Learned estimates of DFT results (not first-principles results)

ML-DD-RSH-CAM predicts that substitutional P on the Te site (P_Te) in triclinic yttrium(III) telluride (P-1) (remark: further charges may be stable) has a (1+/0) defect level above the top of the valence band of 0.04 eV.
ML-HSE06 predicts that cubic Mg20GeAs12 (Im-3) has an estimated VBM–CBM gap of 1.57 eV.
ML-r2SCAN+rVV10 with HSE06 band edges gives S vacancy in Rb2SnGeB2S7 (P1) (in the growth that favours it most) (remark: further charges may be stable) a formation energy for E_F in the middle of the band gap of 1.22 eV.
ML-r²SCAN predicts that Ba3Sb2P4 (P21/c) has a direction-averaged phonon thermal conductivity of the isotopically pure crystal at room temperature from the Boltzmann transport equation with r2SCAN of 1.62 W m-1 K-1.